Crystal	Space group	Case	Functional	Remark	Result
interface of In0.4375Al0.125Ga0.4375As with InxGa1−xP (x = 0.625) grown on GaAs(110)	-	-	ML-HSE06+SOC	this method failed a lab check	VBO (In0.4375Al0.125Ga0.4375As − In0.625Ga0.375P) 0.52 eV
monoclinic Sr7W4O19	C2/m	P_O defect	an ML model of the study of a defect (r²SCAN, against HSE06's band edges)	further charges may be stable	mid-gap defect formation energy in the most favourable chemical-potential limit 0.66 eV
ZrLaCu4	Immm	-	ML-r2SCAN	-	resistivity ρ at 300 K 40.1 μΩ cm
amorphous germanium-antimony-tellurium (4 at.% Ge, 19 at.% Sb and 77 at.% Te)	-	-	ML-r²SCAN+rVV10	a learned potential made the glass	Young's modulus E 20.7 GPa